Throughout this document, values are a machine-learned model's estimates of what the named functional would produce, not calculations or measurements. Some random noise has been added.

The bulk-to-interface transfer energy (dopant energy at the best interface site minus that in the semiconductor) for the B_Si substitutional defect at the interface of Si(001) with an overlayer of Hf2Pd (remark: an idealized interface), according to ML-r2SCAN, is -1.3 eV.
Here the minimum segregation energy (interface minus semiconductor interior, at the most favourable site) for B at an interstitial site at the interface between amorphous HfO1.22N0.52 and SiGe(001) (remark: an idealized interface; a learned potential made the glass) is given by ML-r2SCAN as -3.9 eV.
For substitutional Au on the Ge site as a nearest neighbour of Ba on the Ge sublattice in SiGe (F-43m), the defect-pair binding energy (all species neutral, positive for attraction) at the ML-HSE06 level of theory is 0.98 eV.
The pair binding energy (neutral charge states, negative if unbound) for a single Ba atom replacing Ce directly beside the Ce monovacancy in fluorite CeO2, according to ML-HSE06, is -0.6 eV.
Note that the ML-r2SCAN work of separation (relaxed separated slabs minus the joined interface, per unit area, with the impurity on its preferred side) for the W(110)/rhombohedral perovskite-type LaAlO3(10-14) stack with 7.4 H atoms per square nanometre between the layers (remark: not checked against measurements) is 0.9 J/m2.
The ML-r2SCAN data give the work of separation (relaxed, with the impurity staying on whichever surface gives the lower energy) for the Cu(001)/Ti-ended aluminium diboride-type TiB2(0001) interface with 2.5 atoms/nm² of C (remark: not checked against measurements) as 3.93 J/m².
ML-r2SCAN+rVV10 predicts the relaxed adhesion energy (work per area to split the interface, minimized over which surface keeps the impurity) for a film of Au(001) on Si-ended CoSi(111) (FeSi structure) with 1.1e15 atoms/cm² of F at the interface (remark: this method has passed no lab check, and failed one on pairs that react) to be 0.5 J/m².
The value we adopt for the ML-HSE06 defect-pair binding energy of Sb occupying one Cu site with one Al atom in place of a host Cu atom as its nearest neighbour in Cu2O (Pn-3m) (remark: all defects neutral) is 1.75 eV.
System: a substitutional Nb atom immediately neighbouring the Be_Si substitutional defect in silicon; functional: ML-HSE06; binding energy (neutral pair relative to its separate neutral parts, positive if bound): 1.9 eV.
